Estimated by a model fitted to DFT

* cubic indium oxide, defect pair of Ca incorporated on the In sublattice and the O self-interstitial (Ca_In–O_i): surrogate HSE06 (remark: shallow levels aren't counted) transition level above valence band (+2/+1) 0.18 eV
* alpha-quartz silica (space group P3221), defect pair of B incorporated on the Si sublattice and Cu in an interstitial position (B_Si–Cu_i): ML-predicted HSE06 (remark: shallow levels aren't counted) transition level above valence band (+1/0) 2.74 eV
* Si2N2O (space group Cmc21), O on N's site next to Se on O's site: ML-HSE06 (remark: shallow levels aren't counted) transition level above valence band (+2/+1) 0.25 eV
* InGaZnO4 (space group P2/m), W on Ga's site next to Zr on Ga's site, an ordered alloy: ML-predicted HSE06 (remark: shallow levels aren't counted) transition level above valence band (+4/+3) 1.77 eV
* wurtzite aluminum nitride (space group P63mc), defect pair of Y incorporated on the Al sublattice and Li in an interstitial position (Y_Al–Li_i): ML-predicted HSE06 (remark: shallow levels aren't counted) transition level above valence band (+1/-1) 5.24 eV
* rhombohedral LiTaO3 (lithium tantalate) (space group R3c), diffusion of O-site I via O vacancies, rhombohedral, +3 charge state: estimated HSE06 migration barrier 2.34 eV
* zinc-blende silicon carbide, defect pair of Ge incorporated on the Si sublattice and Zn incorporated on the Si sublattice (GeSi–ZnSi): estimated HSE06 binding energy (positive if they attract) (Fermi level at the conduction band's bottom) -0.12 eV
* cubic boron arsenide (space group F-43m), defect pair of Ag incorporated on the B sublattice and Zr incorporated on the B sublattice (AgB–ZrB): ML-estimated HSE06 (remark: shallow levels aren't counted) transition level above valence band (0/-1) 0.91 eV
* zinc-blende gallium arsenide (space group F-43m), defect pair of Mo incorporated on the Ga sublattice and Se incorporated on the As sublattice (MoGa–SeAs): estimated HSE06 (remark: shallow levels aren't counted) transition level above valence band (+2/+1) 0.34 eV
* α-Al2O3 (space group R-3c), Li on Al's site next to S on O's site: ML-estimated HSE06 binding energy (positive if they attract) (Li_Al(+1) + S_O(+4) → Li_Al–S_O(+5)) 5.04 eV
* zinc-blende SiGe, defect pair of Sn incorporated on the Si sublattice and a Ge vacancy defect (SnSi–VGe), ordered arrangement of the alloy atoms: ML-estimated HSE06 binding energy (positive if they attract) (Sn_Si(0) + v_Ge(-1) → Sn_Si–v_Ge(-1)) 1.2 eV
* zinc-blende GaSb (space group F-43m), Si on Ga's site next to interstitial Na: ML-HSE06 (remark: shallow levels aren't counted) transition level above valence band (+2/0) 0.61 eV
* 2H-tungsten diselenide, defect pair of Sc incorporated on the W sublattice and Ti incorporated on the W sublattice (ScW–TiW): estimated HSE06 binding energy (positive if they attract) (between neutral defects) 0.63 eV
* baddeleyite-type hafnium oxide, defect pair of Si incorporated on the Hf sublattice and Li in an interstitial position (Si_Hf–Li_i): ML-predicted HSE06 binding energy (positive if they attract) (between neutral defects) 1.8 eV
* tetragonal HfSiO4 (hafnium silicate) (space group I41/amd), defect pair of Ni incorporated on the Hf sublattice and P incorporated on the O sublattice (NiHf–PO): ML-predicted HSE06 (remark: shallow levels aren't counted) transition level above valence band (-3/-4) 6.87 eV
* cubic scandium oxide (space group Ia-3), defect pair of Hf incorporated on the Sc sublattice and H in an interstitial position (Hf_Sc–H_i): surrogate HSE06 binding energy (positive if they attract) (Hf_Sc(-1) + H_i(-1) → Hf_Sc–H_i(-2)) -0.01 eV
* wurtzite BeO (space group P63mc), C on Be's site next to Nb on Be's site: estimated HSE06 binding energy (positive if they attract) (between neutral defects) 1.92 eV
* hexagonal gallium nitride, defect pair of Ca incorporated on the Ga sublattice and Nb incorporated on the Ga sublattice (CaGa–NbGa): ML-HSE06 (remark: shallow levels aren't counted) transition level above valence band (+1/0) 2.61 eV
* rhombohedral lanthanum aluminate, defect pair of B incorporated on the Al sublattice and Si incorporated on the La sublattice (BAl–SiLa): ML-estimated HSE06 (remark: shallow levels aren't counted) transition level above valence band (+1/-1) 4.61 eV
* monoclinic zirconia (space group P21/c), defect pair of La incorporated on the Zr sublattice and Mn incorporated on the Zr sublattice (LaZr–MnZr): ML-estimated HSE06 binding energy (positive if they attract) (La_Zr(-1) + Mn_Zr(-1) → La_Zr–Mn_Zr(-2)) 0.18 eV
* cubic CaF2 (calcium fluoride) (space group Fm-3m), Cr hopping between interstitial positions, fluorite-type, +2 charge state: estimated r2SCAN migration barrier 1.81 eV
* cubic C (carbon) (space group Fd-3m), I hopping between interstitial positions, diamond-cubic, -1 charge state: ML-predicted r2SCAN migration barrier 6.03 eV
* CdTe (space group F-43m), O migration by the vacancy mechanism, zinc-blende, on Te's site, paired with a vacancy of Te, charge +4: ML-predicted r2SCAN migration barrier 1.17 eV
* hexagonal BN (boron nitride) (space group P63/mmc), Co hopping between interstitial positions, hexagonal, +2 charge state: ML-estimated HSE06 migration barrier 0.4 eV
* monoclinic HfZrO4 (HZO) (space group Pc), defect pair of Ge incorporated on the Hf sublattice and W incorporated on the Hf sublattice (GeHf–WHf), ordered arrangement of the alloy atoms: ML-predicted HSE06 binding energy (positive if they attract) (Ge_Hf(-2) + W_Hf(0) → Ge_Hf–W_Hf(-2)) 0.11 eV
* monoclinic gallium oxide, defect pair of Ti incorporated on the Ga sublattice and Mn in an interstitial position (Ti_Ga–Mn_i): ML-estimated HSE06 (remark: shallow levels aren't counted) transition level above valence band (+1/0) 3.52 eV
* 2H-molybdenum disulfide, defect pair of Li incorporated on the Mo sublattice and Li incorporated on the Mo sublattice (LiMo–LiMo): surrogate HSE06 binding energy (positive if they attract) (Li_Mo(0) + Li_Mo(0) → Li_Mo–Li_Mo(0)) 1.79 eV
* zinc-blende ZnSe (space group F-43m), defect pair of Mg incorporated on the Zn sublattice and Ni in an interstitial position (Mg_Zn–Ni_i): estimated HSE06 binding energy (positive if they attract) (between neutral defects) 0.15 eV
* rutile tin dioxide (space group P42/mnm), defect pair of Sc incorporated on the Sn sublattice and Zn incorporated on the Sn sublattice (ScSn–ZnSn): ML-predicted HSE06 binding energy (positive if they attract) (Sc_Sn(0) + Zn_Sn(+1) → Sc_Sn–Zn_Sn(+1)) 1.12 eV
* 2H-WS2 (space group P63/mmc), C on W's site next to Ge on W's site: ML-estimated HSE06 binding energy (positive if they attract) (C_W(0) + Ge_W(-1) → C_W–Ge_W(-1)) 0.46 eV
* cubic Y2O3 (space group Ia-3), C on O's site next to interstitial C: ML-HSE06 (remark: shallow levels aren't counted) transition level above valence band (+6/+4) 1.29 eV
* beta-silicon nitride, defect pair of Ca incorporated on the Si sublattice and Li incorporated on the Si sublattice (CaSi–LiSi): ML-predicted HSE06 binding energy (positive if they attract) (Ca_Si(0) + Li_Si(0) → Ca_Si–Li_Si(0)) 2.46 eV